## AlInGaCoO6 (Cc, No. 9)
ML-r²SCAN+SOC results
conduction-band spin-splitting coefficient α: 0.0378 eV Å

## Rb2KAsBr6 (Fm-3m, No. 225)
ML-r²SCAN+SOC results
conduction-band spin-splitting coefficient α: 0.0000 eV Å

## C18H32N8O2 (P-1, No. 2)
ML-r²SCAN+SOC results
conduction-band spin-splitting coefficient α: 0.0000 eV Å

## Y2Se2(CSe3) (Cmcm, No. 63)
ML-r²SCAN+SOC results
conduction-band spin-splitting coefficient α: 0.0000 eV Å

## C10H10N4Te (P-1, No. 2)
ML-r²SCAN+SOC results
conduction-band spin-splitting coefficient α: 0.0000 eV Å

## Ca3GaAs3 (Cmce, No. 64)
ML-r²SCAN+SOC results
conduction-band spin-splitting coefficient α: 0.0000 eV Å

## RbTl2IrCl6 (R-3)
ML-r²SCAN+SOC results
conduction-band spin-splitting coefficient α: 0.0000 eV Å

## InOBr (Pbcm, No. 57)
ML-r²SCAN+SOC results
conduction-band spin-splitting coefficient α: 0.0000 eV Å